Rough figures, taken from calculations and perturbed at random.

Result for a H interstitial paired with a substitutional Mg impurity at the Hf site in HfO4Zr (Pc, no. 7, long-range-ordered alloy) (remark: the host may rearrange around Mg_Hf(0)), approximate HSE06 level, binding energy of the complex (neutral pair from neutral constituents, energy released on pairing): 4.60 eV.
The approximate r²SCAN result for the minimum segregation energy of Mo in the W matrix (T = 800 K) is 0.0 eV.
Checked the approximate HSE06 metastable charge-state transition level (+/0) under the CBM for a substitutional N impurity at the O site paired with a substitutional N impurity at the O site in MgO (Fm-3m, no. 225) and got 4.4 eV.
When Ge in place of Al, Ga or In at the interface of In0.5Al0.5P on In0.5Ga0.5P(001) (1.55×10¹⁴ per cm²) is treated with approximate HSE06, the partitioning energy (bulk In0.5Al0.5P minus bulk In0.5Ga0.5P) is about -0.07 eV.
For Cd in place of Al or Ga at the interface of Al0.5Ga0.5As on GaAs(001) (1.56×10¹⁴ per cm²), the E(Ga site, 2nd GaAs atomic layer) − E(main interface site) at the approximate r²SCAN level of theory is about 0.0 eV.
As for a substitutional Ca impurity at the Zr site paired with a substitutional C impurity at the O site in m-O2Zr, the E_rel (lowest found at r = 4.52 Å, q = -4, zero at the nearest pair) with approximate r²SCAN comes out at -0.6 eV.
